Surrogate-model predictions

| Compound | Case | Theory | Neutral-state association energy [eV] |
|---|---|---|---|
| wurtzite AlN | 1NN complex of a vacancy on the Al sublattice with Cd substituting for Al | ML-estimated HSE06 | 0.83 |